Values estimated by a neural network (not calculations)

With ML-r²SCAN+rVV10, we obtain for B10H10Se8 (#2) a hole effective mass m_h* of 2.56 m₀.
Calculations on K2MnW3O12 (#166) with ML-r²SCAN+U yield a hole effective mass m_h* of 2.76 m₀.